Estimated by a model fitted to DFT

We ran estimated HSE06 on Cl on Si's site next to Sc on Si's site in 4H-SiC [P63mc] and found that its pair binding energy (p-type limit, E$_F$ = E$_v$, positive means attraction) is 1.08 eV. We ran surrogate HSE06 on the N$_{\mathrm{O}}$–Vac$_{\mathrm{O}}$ center in monoclinic hafnium dioxide (remark: shallow levels aren't counted) and found that its E(+/0) - E$_{VBM}$ is 4.04 eV. When the Sr$_{\mathrm{Zr}}$–Co$_{\mathrm{i}}$ center in monoclinic zirconium oxide is calculated with estimated HSE06, the pair binding energy (n-type limit, E$_F$ = E$_c$, positive means attraction) is 0.11 eV.